Estimates for ideal, clean interfaces

[ML-predicted r2SCAN+rVV10] hexagonal NaO(101̄0) on tetragonal CdZnTe₂(112) [zincblende (110)]: interface separation energy = 0.97 J/m2
[ML-predicted r2SCAN+rVV10] defect chalcopyrite ZnIn₂Se₄(100) on cubic ZnSe(100): interface separation energy = 0.6 J/m2
[ML-predicted r2SCAN+rVV10] tetragonal TiAl₃(101) on D022 NbGa₃(001): interface separation energy = 3.1 J/m2
[ML-predicted r2SCAN+rVV10] WO₂(100) (tugarinovite type) with a Pb(111) overlayer (remark: this method has passed no lab check, and failed one on pairs that react): work of interfacial separation per unit area = 0.8 J/m2
[ML-predicted r2SCAN+rVV10] α-MoGe₂(001) on half-Heusler YPtSb(110) (remark: this method failed a lab check: work of separation): interface separation energy = 2.35 J/m2
[ML-predicted r2SCAN+rVV10] cubic TbHg(111) on hexagonal GaS(0001) (remark: this method failed a lab check: work of separation): interface separation energy = 1.35 J/m2
[ML-predicted r2SCAN+rVV10] bcc Ta(100) on rhombohedral Al₆Ge₅(112̄0) (remark: this method failed a lab check: work of separation): interface separation energy = 3.94 J/m2
[ML-predicted r2SCAN+rVV10] tetragonal FePd(001) on cubic LuS(100): interface separation energy = 2.62 J/m2
[ML-predicted r2SCAN+rVV10] hexagonal Zr₅Si₃(101̄0) on cubic Fe(110): interface separation energy = 4.26 J/m2
[ML-predicted r2SCAN+rVV10] P-6m2 WC(10-10) on I-43m Li3NbO4(100) (remark: this method failed a lab check: work of separation): interface separation energy = 0.95 J/m2
[ML-predicted r2SCAN+rVV10] I4/mcm Mo2B(001) on Fm-3m Al(110): interface separation energy = 3.75 J/m2
[ML-predicted r2SCAN+rVV10] Im-3m Fe(110) on Fm-3m PbSe(111) (remark: this method failed a lab check: work of separation): interface separation energy = 0.78 J/m2